Values estimated by a neural network for known or invented materials:

## R-3m CuCrO2(1-102) on Ia-3 Ho2O3(110)
ML-r²SCAN+rVV10 with HSE06 band edges results
remark: 4f levels left out
valence offset (film less substrate): 1.6 eV

## GaAs(100) with a TaON(111) overlayer
ML-r²SCAN+rVV10 with HSE06 band edges results
valence offset (film less substrate): -2.6 eV

## Ge(100) with a Cu₂MgSiSe₄(010) overlayer
ML-r²SCAN+rVV10 with HSE06 band edges results
valence offset (film less substrate): -1.2 eV

## R-3m NaYS2(10-14) on F-43m BeS(110), fit 2
ML-r²SCAN+rVV10 with HSE06 band edges results
valence offset (film less substrate): 0.3 eV

## KDyS₂(101̄4) with a PbSe(110) overlayer
ML-r²SCAN+rVV10 with HSE06 band edges results
remark: 4f levels left out
valence offset (film less substrate): 1.3 eV

## F-43m AlP(100) on Fd-3m ZnAl2O4(110)
ML-r²SCAN+rVV10 with HSE06 band edges results
valence offset (film less substrate): 2.7 eV

## ScAl₃N₄(010) [wurtzite (11-20)] with a Te(101̄0) overlayer
ML-r²SCAN+rVV10 with HSE06 band edges results
valence offset (film less substrate): 2.0 eV

## C2/c LaNbO4(110) on I4mm BaSrTi2O6(110) [perovskite (100)]
ML-r²SCAN+rVV10 with HSE06 band edges results
valence offset (film less substrate): -0.4 eV

## P-3m1 BaMg2As2(0001) on F-43m BeS(110)
ML-r²SCAN+rVV10 with HSE06 band edges results
valence offset (film less substrate): 2.1 eV

## ZnO(101̄0) with a V₂Se₉(110) overlayer
ML-r²SCAN+rVV10 with HSE06 band edges results
valence offset (film less substrate): 1.3 eV

## BeS(111)A with a hexagonal BN(0001) overlayer, fit 4
ML-r²SCAN+rVV10 with HSE06 band edges results
valence offset (film less substrate): -0.8 eV

## BaWO₄(001) with a NaErS₂(101̄4) overlayer
ML-r²SCAN+rVV10 with HSE06 band edges results
remark: 4f levels left out
valence offset (film less substrate): 2.8 eV